Ni5Zn2 [P3m1] by ML-DFT-r2SCAN => interband imaginary permittivity ε″ at 3 eV 9.3